Surrogate-model predictions

Task: estimate the ML-estimated HSE06 result for interstitial As, q = +5 in GeO2 (α-quartz).
Answer: energy barrier for diffusion (excluding formation) 1.51 eV

Q: What does ML-estimated HSE06 give for Mn in interstitial configuration in charge state +2 in rutile TiO2?
A: The rate-limiting migration barrier is 0.87 eV.

Q: What does ML-estimated r2SCAN give for Ni atom at an interstitial site, q = +1 in In2O3 (bixbyite)?
A: The migration barrier is 0.61 eV.

Q: What does ML-predicted r2SCAN give for W(Zn) diffusing via V(Zn) with charge +2 in ZnTe (space group F-43m) (zinc-blende)?
A: The rate-limiting migration barrier is 1.84 eV.

Q: What does estimated r2SCAN give for the 0 state of mobile interstitial Mo in WS2 (bulk 2H)?
A: The migration enthalpy is 1.26 eV.

Q: What does surrogate r2SCAN give for interstitial Ti diffusion in ZnO (space group P63mc) (wurtzite, charge +2)?
A: The migration barrier is 1.13 eV.

Q: What does estimated r2SCAN give for migration of interstitial As in Y3Al5O12 (space group Ia-3d) (garnet, charge -1)?
A: The kinetic barrier to long-range diffusion is 0.96 eV.

Q: What does estimated r2SCAN give for Ta_B + V_B complex [0] in BAs (zinc-blende)?
A: The migration barrier is 3.75 eV.